Machine-learning estimates, not calculations

Q: What does estimated HSE06 give for the Na_B-Sc_B pair in bulk hexagonal BN (remark: shallow levels aren't counted)?
A: The ε(+2/+1) measured down from the conduction band edge is 5.41 eV.

Q: What does surrogate DFT-HSE06 give for Li on Ga's site next to interstitial vanadium (V, which isn't a vacancy) in zinc-blende GaAs (space group F-43m) (remark: shallow levels aren't counted)?
A: The E_CBM - E(0/−1) is 0.27 eV.

Task: estimate the ML-HSE06 result for a nearest-neighbor pair of magnesium replacing a tin atom and calcium at a tin site in rutile SnO2 (space group P42/mnm) (remark: shallow levels aren't counted).
Answer: transition level below conduction band (-3/-4) 0.14 eV

Q: What does ML-predicted HSE06 give for the Ga_Si-Sn_Si complex in quartz (SiO2) (space group P3221) (remark: shallow levels aren't counted)?
A: The charge transition level (-1/-2) below the conduction band minimum is 0.49 eV.

Q: What does ML-HSE06 give for the Sr_Al-Y_Al complex in rhombohedral perovskite LaAlO3 (remark: shallow levels aren't counted)?
A: The depth of the +2/+1 level below the CBM is 5.03 eV.

Q: What does ML-predicted HSE06 give for a complex of Ta at an Al site and a V_Al vacancy in wurtzite AlN (remark: shallow levels aren't counted)?
A: The energy of the -1/-2 transition below the conduction band bottom is 0.53 eV.

Task: estimate the estimated HSE06 result for the first-neighbour pair formed by Li at an interstitial site and the Ti-on-Si substitution in β-Si3N4 (remark: shallow levels aren't counted).
Answer: transition level below conduction band (+1/0) 3 eV

Q: What does ML-predicted HSE06 give for a Ni_i interstitial beside Ca replacing an Y atom in cubic Y2O3 (remark: shallow levels aren't counted)?
A: The distance of the +2/+1 level below the conduction band is 4.85 eV.

Q: What does ML-estimated HSE06 give for Li on Ga's site next to interstitial Fe in wurtzite GaN (remark: shallow levels aren't counted)?
A: The energy of the +2/+1 transition below the conduction band bottom is 2.8 eV.

Q: What does ML-HSE06 give for O at an interstitial site next to the Sc-on-In substitution in bixbyite In2O3 (space group Ia-3) (remark: shallow levels aren't counted)?
A: The transition level below conduction band (+2/+1) is 1.92 eV.

Q: What does ML-HSE06 give for F on O's site next to Hf on Zn's site in B4 ZnO (remark: shallow levels aren't counted)?
A: The transition level below conduction band (+3/+1) is 0.21 eV.

Task: estimate the ML-HSE06 result for the V_O defect immediately neighbouring a single Nb atom replacing La in hexagonal La2O3 (remark: shallow levels aren't counted).
Answer: charge transition level (-1/-2) below the conduction band minimum 0.5 eV